Estimated by a model fitted to DFT

{"formula": "PdCoO2(0001) grown on Hf3AlN(001)", "xc": "ML-predicted r²SCAN+rVV10", "work of separation W_sep [J/m^2]": 5.4}
{"formula": "Pnma SrRuO3(100) on Fm-3m HoS(100)", "xc": "ML-predicted r²SCAN+rVV10", "work of separation W_sep [J/m^2]": 2.5}
{"formula": "K3P(10-10) grown on VFeSb(110)", "xc": "ML-predicted r²SCAN+rVV10", "work of separation W_sep [J/m^2]": 1}
{"formula": "Pm-3m ZrRh3(111) on Fd-3m NdMg2(111)", "xc": "ML-predicted r²SCAN+rVV10", "work of separation W_sep [J/m^2]": 3.2}
{"formula": "Pt2Ge(11-21) grown on AlNbO4(20-1)", "xc": "ML-predicted r²SCAN+rVV10", "remark": "this method failed a lab check: work of separation", "work of separation W_sep [J/m^2]": 0.7}
{"formula": "Fm-3m ThN(110) on P-31m Ta2N(10-10)", "xc": "ML-predicted r²SCAN+rVV10", "work of separation W_sep [J/m^2]": 3.6}
{"formula": "Sn(101) grown on LaPd3(111)", "xc": "ML-predicted r²SCAN+rVV10", "work of separation W_sep [J/m^2]": 2.2}
{"formula": "TiW(100) [bcc (100)] grown on Ni(100)", "xc": "ML-predicted r²SCAN+rVV10", "work of separation W_sep [J/m^2]": 4.7}
{"formula": "Au(111) on Sc-ended ScB2(11−21) (aluminium diboride structure)", "xc": "ML-predicted r²SCAN+rVV10", "remark": "this method has passed no lab check, and failed one on pairs that react", "work of separation W_sep [J/m^2]": 2.7}
{"formula": "hexagonal ZnS(0001)A [4H polytype] grown on Sm2O2S(0001)", "xc": "ML-predicted r²SCAN+rVV10", "work of separation W_sep [J/m^2]": 0.7}
{"formula": "TaB2(10-11) grown on CuTe(001)", "xc": "ML-predicted r²SCAN+rVV10", "work of separation W_sep [J/m^2]": 0.6}
{"formula": "P63/mmc AuSn(0001) on R-3m Pt3Te4(0001)", "xc": "ML-predicted r²SCAN+rVV10", "work of separation W_sep [J/m^2]": 0.7}
{"formula": "W2C(101) grown on Re(10-10)", "xc": "ML-predicted r²SCAN+rVV10", "work of separation W_sep [J/m^2]": 5.1}
{"formula": "Im-3m Nb(110) on I4/mmm ZrAl3(001)", "xc": "ML-predicted r²SCAN+rVV10", "work of separation W_sep [J/m^2]": 4.3}
{"formula": "bcc W(110) grown on BP(110)", "xc": "ML-predicted r²SCAN+rVV10", "remark": "this method failed a lab check: work of separation", "work of separation W_sep [J/m^2]": 4}
{"formula": "Ge(111) grown on Bi2O2Se(112)", "xc": "ML-predicted r²SCAN+rVV10", "work of separation W_sep [J/m^2]": 1}
{"formula": "Ag(100) grown on PtGe(101)", "xc": "ML-predicted r²SCAN+rVV10", "work of separation W_sep [J/m^2]": 2.1}
{"formula": "AlN(10−10) (wurtzite structure) covered by Re(0001)", "xc": "ML-predicted r²SCAN+rVV10", "remark": "this method failed its lab check", "work of separation W_sep [J/m^2]": 2.8}
{"formula": "NbAs(001) grown on Fe2B(101)", "xc": "ML-predicted r²SCAN+rVV10", "work of separation W_sep [J/m^2]": 4.7}
{"formula": "Pt2Si(100) grown on GdScO3(001)", "xc": "ML-predicted r²SCAN+rVV10", "remark": "this method failed a lab check: work of separation", "work of separation W_sep [J/m^2]": 1.9}
{"formula": "IrSi(101) grown on BaNb4O6(100)", "xc": "ML-predicted r²SCAN+rVV10", "work of separation W_sep [J/m^2]": 2.7}
{"formula": "Na(110) grown on ZnCN2(110)", "xc": "ML-predicted r²SCAN+rVV10", "remark": "this method failed a lab check: work of separation", "work of separation W_sep [J/m^2]": 0.8}
{"formula": "PdHg(110) grown on Y3Ge5(001)", "xc": "ML-predicted r²SCAN+rVV10", "work of separation W_sep [J/m^2]": 1.9}
{"formula": "NbRh3(111) grown on Ti2N(210)", "xc": "ML-predicted r²SCAN+rVV10", "work of separation W_sep [J/m^2]": 4.4}
{"formula": "Nb3Te(110) grown on Pd5B2(100)", "xc": "ML-predicted r²SCAN+rVV10", "work of separation W_sep [J/m^2]": 4.3}
{"formula": "P4/nmm BiOCl(001) on Pnma GdGaO3(001)", "xc": "ML-predicted r²SCAN+rVV10", "work of separation W_sep [J/m^2]": 0.6}
{"formula": "Zr2InN(0001) grown on ZrRh3(100)", "xc": "ML-predicted r²SCAN+rVV10", "work of separation W_sep [J/m^2]": 5.7}
{"formula": "Pmmn CuTe(001) on P42/mnm RuO2(110)", "xc": "ML-predicted r²SCAN+rVV10", "work of separation W_sep [J/m^2]": 0.5}
{"formula": "GaSe(0001) (P63/mmc) grown on AgScO2(01-12)", "xc": "ML-predicted r²SCAN+rVV10", "work of separation W_sep [J/m^2]": 0.4}
{"formula": "Pnma GaO2H(100) on I41/a BaMoO4(112)", "xc": "ML-predicted r²SCAN+rVV10", "work of separation W_sep [J/m^2]": 0.7}
{"formula": "RhSi(110) grown on cubic TaN(100)", "xc": "ML-predicted r²SCAN+rVV10", "work of separation W_sep [J/m^2]": 2.4}
{"formula": "Pm-3m MgAu(100) on Pnma Sr3GeO(010)", "xc": "ML-predicted r²SCAN+rVV10", "remark": "this method failed a lab check: work of separation", "work of separation W_sep [J/m^2]": 1.2}